ML estimates for known or invented materials (not simulated directly)

When aluminum antimonide/In0.125Al0.3125Ga0.5625As0.8125P0.1875 on a (001) GaAs substrate is calculated with ML-HSE06 + spin-orbit coupling (remark: this method failed a lab check), the electron barrier from the first layer into the second is 0.30 eV.

When Yb4Nd2Ni3Pd (Fd-3m) is calculated with ML-DFT-r2SCAN, the energy of formation is -0.32 eV per atom.